orthorhombic Au₂Cu₆Mg₅RhZn₄ [Fmmm] by ML-r²SCAN -> smallest principal plasma frequency 5.67 eV
orthorhombic CaGa₄Ge [Pmma] by ML-r²SCAN -> smallest principal plasma frequency 3.86 eV
Rh3Ti [Imm2] by ML-r²SCAN -> smallest principal plasma frequency 3.98 eV
monoclinic Ca₁₉Ga₄Rh₃Zn₇ [P2₁/c] by ML-r²SCAN -> smallest principal plasma frequency 1.41 eV
MgHf2Zn3 [P4/mmm] by ML-r²SCAN -> smallest principal plasma frequency 3.52 eV
monoclinic Rh₅Ti₆V₆Zn [P2₁/m] by ML-r²SCAN -> smallest principal plasma frequency 1.55 eV
tetragonal Si₉Zn₂Zr [P4/mmm] by ML-r²SCAN -> smallest principal plasma frequency 2.09 eV
monoclinic AgRu₂Y₂ [C2/m] by ML-r²SCAN -> smallest principal plasma frequency 2.29 eV
GdSiGa2 [Cmmm] by ML-r²SCAN -> smallest principal plasma frequency 3.70 eV
orthorhombic Ag₃Ni₂Zr [Pmc2₁] by ML-r²SCAN -> smallest principal plasma frequency 2.60 eV
tetragonal CoCuInSe₄ [I4̄2m] by ML-r²SCAN -> smallest principal plasma frequency 1.66 eV
tetragonal CuNi₆Ru [P4/mmm] by ML-r²SCAN -> smallest principal plasma frequency 4.61 eV
rhombohedral ordered Zr₀.₅Hf₀.₅C [R3̄m] by ML-r²SCAN -> smallest principal plasma frequency 3.53 eV
tetragonal Pt₃ZnZr₈ [P4/mmm] by ML-r²SCAN -> smallest principal plasma frequency 2.88 eV
BaSr2LaPt [P4/mmm] by ML-r²SCAN -> smallest principal plasma frequency 2.10 eV
orthorhombic Au₃BaCu₃InNi [Pmma] by ML-r²SCAN -> smallest principal plasma frequency 2.86 eV
hexagonal Al₆CaPt₄ [P6̄m2] by ML-r²SCAN -> smallest principal plasma frequency 3.91 eV
orthorhombic CaIn₅Pt₂ [Immm] by ML-r²SCAN -> smallest principal plasma frequency 4.42 eV
monoclinic CCa₂CrMnSi₂ [Cm] by ML-r²SCAN -> smallest principal plasma frequency 1.07 eV
orthorhombic Al₅AuSc₆ [Cmmm] by ML-r²SCAN -> smallest principal plasma frequency 2.59 eV
monoclinic CoGe₂Y [P2₁/m] by ML-r²SCAN -> smallest principal plasma frequency 2.16 eV
tetragonal GaPtTa₂ [P4₂/mmc] by ML-r²SCAN -> smallest principal plasma frequency 2.96 eV
W3Al3Pt2 [Pmmm] by ML-r²SCAN -> smallest principal plasma frequency 3.06 eV
orthorhombic AgLaSi [Pmma] by ML-r²SCAN -> smallest principal plasma frequency 1.46 eV
tetragonal Co₄In₅Ni [P4/mmm] by ML-r²SCAN -> smallest principal plasma frequency 2.65 eV
monoclinic Cu₇Mn [C2/m] by ML-r²SCAN -> smallest principal plasma frequency 5.65 eV
CePd4Al8 [I4/mmm] by ML-r²SCAN -> smallest principal plasma frequency 3.11 eV
La4FeAs2 [I-42d] by ML-r2SCAN+rVV10 -> smallest principal plasma frequency 1.29 eV
rhombohedral Au₁₅La₂Mn₂ [R3̄m] by ML-r²SCAN -> smallest principal plasma frequency 3.27 eV
rhombohedral GePd₂Ti₂ [R3̄m] by ML-r²SCAN -> smallest principal plasma frequency 2.59 eV
CuNiAsS4 [Imma] by ML-r²SCAN -> smallest principal plasma frequency 1.08 eV
Mg3Zr4Al17Cu14 [Cmm2] by ML-r²SCAN -> smallest principal plasma frequency 2.18 eV